Machine-learning estimates, not calculations

1. Mo₃Si(110) (Pm3̄n) grown on Au(111) (Fm3̄m): ML-r2SCAN+rVV10 work of interfacial separation 3.5 J m⁻²
2. LaAlO₃(101̄4) (R3̄c) grown on CaPtO₃(110) (Cmcm): ML-r2SCAN+rVV10 work of interfacial separation 3.77 J m⁻²
3. Tl(0001) coating on C-ended tungsten carbide-structured WC(0001): ML-r2SCAN+rVV10 (remark: this method has passed no lab check, and failed one on pairs that react) work of separation (WoS) 2.02 J m⁻²
4. YCo₅(0001) (P6/mmm) grown on HfO₂(111) (Fm3̄m): ML-r2SCAN+rVV10 (remark: this method failed a lab check: work of separation) work of interfacial separation 1.4 J m⁻²
5. Nb₃Pt(100) (Pm3̄n) grown on Rh(100) (Fm3̄m): ML-r2SCAN+rVV10 work of interfacial separation 5.9 J m⁻²
6. ThN(100) (Fm3̄m) grown on PdSe₂(001) (Pbca): ML-r2SCAN+rVV10 (remark: this method failed a lab check: work of separation) work of interfacial separation 1.75 J m⁻²
7. CuRhO₂(101̄4) (R3̄m) grown on HfSiO₄(101) (I4₁/amd): ML-r2SCAN+rVV10 work of interfacial separation 0.88 J m⁻²
8. GaAs(111)B (F4̄3m) grown on BeTe(111)B (F4̄3m): ML-r2SCAN+rVV10 work of interfacial separation 0.97 J m⁻²
9. W₂C(111) (Pbcn) grown on ScGe(001) (Cmcm): ML-r2SCAN+rVV10 work of interfacial separation 3.27 J m⁻²
10. I4/mmm TiAl3(001) on Pnma Cr3C(001): ML-r2SCAN+rVV10 work of interfacial separation 4.83 J m⁻²
11. Mo₃Ge(111) (Pm3̄n) grown on TiTe₂(0001) (P3̄m1): ML-r2SCAN+rVV10 work of interfacial separation 1.73 J m⁻²
12. SrTiO₃(100) (Pm3̄m) grown on In₂Si₂O₇(110) (C2/m): ML-r2SCAN+rVV10 work of interfacial separation 1.43 J m⁻²
13. Tm(101̄1) (P6₃/mmc) grown on YH₂(111) (Fm3̄m): ML-r2SCAN+rVV10 work of interfacial separation 1.88 J m⁻²
14. F-43m YNiSb(110) on R-3m RbSmS2(10-14): ML-r2SCAN+rVV10 work of interfacial separation 0.99 J m⁻²
15. YCuO₂(112̄0) (P6₃/mmc) grown on MgO(100) (Fm3̄m): ML-r2SCAN+rVV10 work of interfacial separation 1.07 J m⁻²
16. NbIr₃(100) (Pm3̄m) grown on Nb₃Sn(100) (Pm3̄n): ML-r2SCAN+rVV10 work of interfacial separation 5.46 J m⁻²